Machine-learning estimates, not calculations

crystal	functional	remark	ideal work of separation [J m⁻²]
MoP (0001)/ZrN (100) interface	ML-r2SCAN+rVV10	-	3.15
TlSbTe₂ (0001)/YCuS₂ (001) interface	ML-r2SCAN+rVV10	-	0.35
P63/mmc PtSb(10-10) on P21/m NbSe3(001)	ML-r2SCAN+rVV10	-	0.51
Ba₂MgWO₆ (110)/LiAlGe (110) interface	ML-r2SCAN+rVV10	-	1.09
Pm-3m LaPb3(110) on Pm-3m FeCo(110)	ML-r2SCAN+rVV10	-	2.25
Pd(001) on BaO(001) (rock salt structure)	ML-r2SCAN+rVV10	this method failed a lab check: a work of adhesion's change between two substrates	1.23
Re (0001)/Sr₃SiO₅ (110) interface	ML-r2SCAN+rVV10	this method failed a lab check: work of separation	1.25
Ti₂GaN (0001)/As₂Te₃ (100) interface	ML-r2SCAN+rVV10	this method failed a lab check: work of separation	3.17